Estimates, from a fitted model

# ML-estimated Debye temperature [kelvin]; ML-estimated temperature of fusion [K]; ML-estimated thermal conductivity [W/(m K)]; ML-estimated modulus of rigidity [GPa]; ML-estimated incompressibility [GPa]
Sc(FeSn)6 is 360, 1336, 7.2, 63, 115
SrAlAs is 300, 1541, 3.11, 32.9, 50.0
CaGe2(GaO4)2 is 370, 1671, 2.91, 29.5, 82
MnIr3O6 is 360, 1727, 11.6, 71, 231
chalcopyrite MgAs2Ge is 300, 1051, 8.3, 27.4, 63
Sr3Ge13Rh4 is 280, 1174, 7.6, 37.1, 90
LuGa2IrO6 is 400, 1834, 4.34, 70, 196
InIO is 180, 1173, 2.81, 17.7, 32.6